Surrogate-model predictions for known or invented materials (not simulated directly).

Fm-3m Co2FeAl(110) on Pa-3 RuS2(100) was studied in ML-r2SCAN+rVV10 with HSE06 band edges (remark: this method failed a lab check), where its electron barrier equals 0.13 eV.

a Be5Au contact to AlN (10-10) was studied in ML-r2SCAN with HSE06 band edges (remark: this method failed a lab check), where its electron barrier equals 2.64 eV.

W(110) on LaGaO3(120) (orthorhombic perovskite structure) was studied in ML-r2SCAN+rVV10 with HSE06 band edges, where its electron barrier equals 1.99 eV.

K2PaBr2I4 (Pc) was studied in ML-r2SCAN+rVV10, where its formation energy equals -1.59 eV per atom.

a-Sc0.78Sr0.15B0.07O0.73N0.47 was studied in ML-r2SCAN+rVV10 (remark: a learned potential made the glass), where its formation energy equals -2.81 eV/atom.

Within ML-r²SCAN, Ag with F in solid solution (800 K) is found to have a free energy of segregation to grain boundaries of -0.59 eV.

a TaNi2 contact to Si (110), with interfacial Sr was studied in ML-r²SCAN, where its interface energy equals 0.13 J/m².

rhombohedral Cs2RbRh3Se2S4(0001) (R3) (from the bulk band edges) was studied in ML-HSE, where its ionization potential equals 2.71 eV.

monoclinic Sm2As2P2O9 (C2/c) was studied in ML-HSE (remark: 4f levels left out), where its predicted band gap equals 5.37 eV.

rhombohedral KHf2(AsO4)3 (R-3c) was studied in ML-r2SCAN+rVV10, where its shear modulus equals 42.4 GPa.

a VNi3 contact to SiGe (110) was studied in ML-r²SCAN, where its interface energy equals 0.27 J/m².

Within ML-r2SCAN+rVV10, Al (111)/zircon-type ZrSiO4 (101) (remark: this method failed a lab check) is found to have a work of separation of 1.15 J/m².

triclinic ordered CdSb0.25As0.375P0.375 (P1) was studied in ML-r²SCAN, where its bulk modulus equals 53 GPa.

amorphous Mg55Al45 oxide was studied in ML-r2SCAN+rVV10 (remark: a learned potential made the glass), where its formation energy equals -3.06 eV/atom.

Within ML-r2SCAN+rVV10, a-S58As42 (remark: a learned potential made the glass) is found to have a density of 3.15 g/cm³.

The (201) surface of Cd6Si5Sb12 (Cm) was studied in ML-r2SCAN+rVV10, where its surface energy equals 0.58 J/m².

Bi0.5La0.5ScO3/PbSnO3 grown on KTa0.25Sb0.75O3(001) was studied in an ML model of a dielectric-dependent hybrid + SOC (remark: this method failed a lab check), where its hole barrier from the first layer into the second equals 0.43 eV.

Within ML-r²SCAN, monoclinic UCr2Pd5Pt8 (Cc) is found to have a predicted band gap of 0.00 eV.

Within ML-r2SCAN+rVV10, monoclinic As5S(011) (P2/c) is found to have a surface energy of 0.26 J/m².

A pair of Co_Os and Os_Co antisite defects in orthorhombic Fe2CoOs (Cmcm) (charge: 0) was studied in ML-r²SCAN, where its energy to exchange two nearby atoms equals -0.18 eV.

triclinic Hf5Sc2Sn2Br2O14 (P-1) was studied in ML-r2SCAN+rVV10 (remark: without LO-TO splitting), where its highest zone-center phonon frequency equals 772 cm⁻¹.

Within ML-r²SCAN, hexagonal Ca10Ga3Sb3 (P-62m) is found to have a plasma frequency of 1.53 eV.

Within ML-HSE, Dy9In2Se9 (P-4m2) (remark: 4f levels left out) is found to have a predicted band gap of 0.00 eV.

crystalline Hf3Os in contact with a-Al2O3 was studied in ML-r²SCAN (remark: a learned potential made the glass; this method failed a lab check), where its effective work function equals 3.73 eV.